Surrogate-model predictions

fcc Pb(111)/CaCu5-type ThIr5(0001) interface by ML-estimated r²SCAN+rVV10 -> work of separation W_sep 3.05 J m-2
rhombohedral RbSmS2(0001)/trigonal La2O2S(0001) interface by ML-estimated r²SCAN+rVV10 -> work of separation W_sep 0.22 J m-2
cubic ScAl3(110)/α-CdP2(100) interface by ML-estimated r²SCAN+rVV10 (remark: this method failed a lab check: work of separation) -> work of separation W_sep 1.36 J m-2
bcc Na(100)/NiAs-type RhTe(10-10) interface by ML-estimated r²SCAN+rVV10 -> work of separation W_sep 1.24 J m-2
hexagonal Mg(10-10)/wurtz-kesterite Ag2ZnSiS4(010) interface by ML-estimated r²SCAN+rVV10 (remark: this method failed a lab check: work of separation) -> work of separation W_sep 0.85 J m-2
cubic LaH2(111)/cubic V3Sb(111) interface by ML-estimated r²SCAN+rVV10 -> work of separation W_sep 2.48 J m-2
B2 VTc(100)/tetragonal Ta4N5(001) interface by ML-estimated r²SCAN+rVV10 -> work of separation W_sep 5.52 J m-2
Zn(0001)–Ta-terminated TaB2(0001) interface by ML-estimated r²SCAN+rVV10 (remark: this method has passed no lab check, and failed one on pairs that react) -> work of separation W_sep 3.36 J m-2
hexagonal MoC(11-20)/δ-Ni2Si(001) interface by ML-estimated r²SCAN+rVV10 -> work of separation W_sep 4.83 J m-2
Bi(0001)–WSi2(001) interface by ML-estimated r²SCAN+rVV10 (remark: this method has passed no lab check, and failed one on pairs that react) -> work of separation W_sep 1.03 J m-2
CoAl(110) on AlF3(11−20) (rhombohedral trifluoride structure) by ML-estimated r²SCAN+rVV10 (remark: this method failed a lab check: a work of adhesion's change between two substrates) -> work of separation W_sep 0.46 J m-2
orthorhombic GdAlO3(001)/cubic Rb3AuO(110) interface by ML-estimated r²SCAN+rVV10 -> work of separation W_sep 0.56 J m-2